HfGe₂/AlSb (110) Schottky junction; ML-r2SCAN meta-GGA; interface energy 0.87 J/m²
Ca2N on InGaP2(001); ML-r2SCAN meta-GGA; interface energy -0.77 J/m²
HfGe₂/AlGaAs₂ (001) Schottky junction; ML-r2SCAN meta-GGA; interface energy 0.21 J/m²
NiAl on ZnO(0001); ML-r2SCAN meta-GGA; interface energy -1.81 J/m²
CaGe/InAlAs₂ (001) Schottky junction; ML-r2SCAN meta-GGA; interface energy -0.36 J/m²
VSi₂/O-terminated diamond (111) Schottky junction; ML-r2SCAN meta-GGA; interface energy -3.67 J/m²
Sc₂Pt/AlAs (001) Schottky junction; ML-r2SCAN meta-GGA; interface energy -0.04 J/m²
PtZn/Si (111) Schottky junction; ML-r2SCAN meta-GGA; interface energy 0.16 J/m²
VZn3 on GaN(10-10); ML-r2SCAN meta-GGA; interface energy 1.52 J/m²
TaMoN/Si (001) Schottky junction, with interfacial Ir; ML-r2SCAN meta-GGA; interface energy 0.25 J/m²
HfSi₂/O-terminated diamond (001) Schottky junction; ML-r2SCAN meta-GGA; interface energy -4.25 J/m²
Zr₂Cu/4H-SiC (0001) Schottky junction; ML-r2SCAN meta-GGA; interface energy 0.84 J/m²
NiB/GaSb (001) Schottky junction; ML-r2SCAN meta-GGA; interface energy 0.78 J/m²
TiIr₃/InAlAs₂ (001) Schottky junction; ML-r2SCAN meta-GGA; interface energy 0.87 J/m²
Mg₂Y/Ge (111) Schottky junction; ML-r2SCAN meta-GGA; interface energy -1.02 J/m²
TaC/3C-SiC (110) Schottky junction; ML-r2SCAN meta-GGA; interface energy 2.72 J/m²